Machine-learning estimates, not calculations

With ML-estimated r2SCAN+rVV10, we obtain for a CoSi2(111) (Fm-3m)/TiSb2(110) (I4/mcm) junction a W_sep of 2.03 J m-2.
Calculations on an Y2BiO2(001) (I4/mmm)/ZrGe(110) (Pnma) junction with ML-estimated r2SCAN+rVV10 yield a W_sep of 1.89 J m-2.
With ML-estimated r2SCAN+rVV10, we obtain for a PtS(101) (P4_2/mmc)/Ag2O3(010) (Fdd2) junction a W_sep of 2.19 J m-2.
Calculations on a Pt3Sn(111)/ScN(001) stack with ML-estimated r2SCAN+rVV10 (remark: this method failed its lab check) yield a W_sep of 1.55 J m-2.